| Compound | Symmetry | System | Method | Remark | Result |
|---|---|---|---|---|---|
| OsSb2(101) covered by TiC(100) | - | - | ML-r²SCAN+rVV10 | - | shortest nearest-neighbor distance across the interface 2.05 Å |
| YTlTe2 | #166 | - | ML-r²SCAN+rVV10 | - | Poisson's ratio 0.243 |
| InRh4Mg2Co | #123 | - | ML-r²SCAN | - | total solar absorptance of an opaque surface 38.9 % |
| Ga4CoMg | #63 | - | ML-r²SCAN | - | daylight transmission at 10 nm thickness 13.9 % |
| MgB4O7 | P2/m | - | ML-r²SCAN+U shifted to the HSE06 gap | - | direct contribution to the absorption coefficient at 589 nm 0.0 per μm |
| Sn2Cd2ThCaN6 | #1 | (011) slab, from the bulk band edges | ML-r²SCAN | - | electron affinity 3.19 eV |
| SnPd2Sr5 | #140 | - | ML-r²SCAN | - | single-crystal elastic constant C12 24 GPa |
| Tl4Mn6TeSe7 | #148 | - | ML-r²SCAN+rVV10 | - | vibrational free energy F_vib at T = 100 K 10.4 meV per atom |
| Cu4Pd2RhAu5 | Cmmm | - | ML-r²SCAN | - | optical absorption per unit volume of a small spherical particle in water between 700 and 1350 nm 4.28 μm²/μm³ |
| TaNiTe3 | #148 | - | ML-r²SCAN | - | crystal binding energy relative to isolated atoms 4.21 eV/atom |
| Cs3PO3S | #11 | - | ML-r²SCAN | - | energy distance from the lowest conduction band to the next 0.39 eV |
| amorphous Si65S35 oxide | - | - | ML-r²SCAN+rVV10 | a learned potential made the glass | average cation coordination number 4.04 |